ML-r2SCAN meta-GGA gives LaTe3Ga2C2 (P3m1) a Drude plasma frequency of 3.09 eV.
ML-r2SCAN meta-GGA predicts that CdNi2Sn2Te5 (P42/mmc) has a formation energy per atom of -0.19 eV/atom.
ML-r2SCAN+U and PBEsol+U predicts that Li3CrV2O6 (C2/m) has an electronic contribution to the dielectric constant of 5.68.
ML-r2SCAN+U+rVV10 predicts that caesium hexachloromolybdate(IV) (Fm-3m) has an electron effective mass of 5.5 m0.
an ML model of the study of adsorption in HSE06+D4 (starting from r2SCAN+rVV10's structures) gives the (001) surface of La10S19 (P42/n) an oxygen adsorption energy E_ads at the HSE06-D4 level of 1.17 eV.
ML-HSE06+SOC predicts that Zn0.875Mg0.125O/Ga0.6875In0.3125N (substrate: Cd0.25Zn0.75O(0001)) (remark: this method failed a lab check) has a valence band discontinuity ΔEv (positive if higher in Mg0.125Zn0.875O) of -0.31 eV.
ML-r2SCAN meta-GGA predicts that MgAs2 (I4122) has an ion-clamped dielectric constant (r²SCAN) of 9.4.
ML-r2SCANh gives La4BiSO3 (P-3m1) a predicted Eg of 0.08 eV.
ML-r2SCAN meta-GGA predicts that Sc5Ir3 (P63/mcm) has a ρ(300 K) of 109 μΩ-cm.
ML-r2SCAN+rVV10 predicts that La(001) on top of ZnWO4(010) (wolframite structure) (remark: this method failed a lab check) has a work of separation of 2.19 J/m^2.
ML-r2SCAN meta-GGA gives NaFeRh2 (Pnma) a predicted Eg of 0.00 eV.
ML-r2SCAN with HSE06 band edges gives Li on Sr's site in Ba3SrZn2W2O12 (R3m) (in the growth that favours it most) (remark: further charges may be stable) a formation energy (EF = Eg/2) of 1.23 eV.
ML-r2SCAN+U gives Cr2Ga3Ni3Ag3F26 (P-1) an electron effective mass of 12.8 m0.
ML-r2SCAN with HSE06's shift gives amorphous 83SiO2–12.9Al2O3–4.1Li2O (mol%) (remark: a learned potential made the glass; this method failed a lab check) a predicted Tauc bandgap Eg of 6.89 eV.
ML-r2SCAN with HSE06's shift predicts that amorphous 62HfO2–34ZrO2–4TiO2 (mol%) (remark: a learned potential made the glass; this method failed a lab check) has a predicted Tauc bandgap Eg of 4.78 eV.
ML-r2SCAN meta-GGA gives Y2Ni12P7 (P-6) a predicted Eg of 0.00 eV.
ML-r2SCAN meta-GGA gives crystalline Ti3Ag on amorphous Al2O3 (remark: a learned potential made the glass) an unrelaxed work of adhesion of 3.49 J/m^2.
ML-r2SCAN meta-GGA gives a FrCsPtSb2(011) slab (Cmcm) an IP of 2.46 eV.
ML-r2SCAN meta-GGA predicts that MnCu9 (C2/m) has a Drude plasma frequency of 5.73 eV.
ML-HSE06 hybrid DFT gives the (120) surface of LiZnVO4 (Pna21) (from the bulk band edges) an IP of 8.54 eV.
ML-r2SCAN with HSE06 band edges gives CaPb3 on H-terminated diamond(001) (remark: this method failed a lab check) an n-SBH of 4.50 eV.
ML-r2SCAN meta-GGA gives Pa3TaTi4O18 (Pbcn) an electronic contribution to the dielectric constant of 5.66.
ML-r2SCAN+rVV10 gives Hf(0001) on top of CeO2(110) (fluorite structure) (remark: this method failed a lab check) a work of separation of 3.14 J/m^2.
ML-r2SCAN+rVV10 predicts that the (100) surface of Te7Li3AgN2O6 (P21/c) (from the bulk band edges) has an IP of 5.01 eV.